CoAs2O6 in C2/m, no. 12, (001) surface plane, from the bulk band edges by ML-HSE -> ionization potential 7.37 eV
Ca2CuF6 in Cmce, (311) surface, from the bulk band edges by ML-r²SCAN -> ionization potential 7.26 eV
Ba4Ga6O13 in Iba2, (001) surface, from the bulk band edges by ML-HSE -> ionization potential 6.22 eV
Cs2HgTe2 in I4/mmm, no. 139, (110) surface plane, from the bulk band edges by ML-r²SCAN -> ionization potential 4.36 eV